formula & functional & interfacial dipole [eV] \\
\hline
ZrSi2(010)/Sc2O2S(0001) junction & ML-r2SCAN+rVV10 & 0.36 \\
Cr(100)/monoclinic Ga2O3(100) junction & ML-r2SCAN+rVV10 & -0.22 \\
Fm-3m RbI(110) on Fm-3m ScN(100) & ML-r2SCAN+rVV10 & -0.60 \\
Bi2TeO6(111)/CaMg2N2(0001) junction & ML-r2SCAN+rVV10 & 1.78 \\
MoSi2(001)/La2Si2O7(001) junction & ML-r2SCAN+rVV10 & 1.12 \\
HfSi(210)/Sr3SiO5(110) junction & ML-r2SCAN+rVV10 & 2.52 \\
In(110)/CdTe(110) junction & ML-r2SCAN+rVV10 & -0.49 \\
ZrS3(001)/BaSiO3(001) junction & ML-r2SCAN+rVV10 & 0.08 \\
BaMg2P2(0001)/rhombohedral Al2O3(0001) junction & ML-r2SCAN+rVV10 & 0.38 \\
P(010)/BaSnO3(110) junction, coincidence cell 2 & ML-r2SCAN+rVV10 & 0.00 \\
Cu(111)/CuInSe2(110) junction & ML-r2SCAN+rVV10 & 0.32 \\
Ag(110)/ScAlN2(010) [wurtzite (10-10)] junction, coincidence cell 2 & ML-r2SCAN+rVV10 & 1.44 \\